Surrogate-model predictions

Task: estimate the ML-estimated r2SCAN+rVV10 result for a TiAlN₂(001) (P4/mmm) [rock salt (100)]/NbIr(101) (P4/mmm) stack.
Answer: W_sep 3.67 J m⁻²